Within ML-r2SCAN, Nb$_4$CP$_2$Ca (space group #164) is found to have a reflectance (550 nm) of 49.0 %.

Within ML-r2SCAN, BaMnFe$_3$NiIr$_2$ (space group #15) is found to have a volume of 17.5 Å³/atom.

Within ML-r2SCAN+rVV10, P-6c2 BaTiSi3O9(0001) on P-421m BaS3(101) is found to have a shortest distance across of 2.23 Å.

Tl$_2$BaNpS$_4$ (space group #10) was studied in ML-r2SCAN+rVV10 shifted to the HSE06 gap, where its onset of direct absorption at 1 per μm equals 2.18 eV.

La$_5$Zr$_{19}$Fe$_{12}$ (space group #189) was studied in ML-r2SCAN, where its elastic constant (C44) equals 27.7 GPa.

Within ML-HSE06, a vanadium-for-La substitution in AgLaSe$_2$ (space group #164) (remark: further charges may be stable) is found to have a transition level below conduction band (+1/0) of 1.88 eV.

Within ML-PBEsol, VW$_3$C$_4$ (space group #194) is found to have a states at Fermi level of 0.316 per eV per atom.

Within ML-r2SCAN+rVV10, RbYbS$_2$ (space group #166) is found to have a sunlight absorbed by an opaque piece of 83.9 %.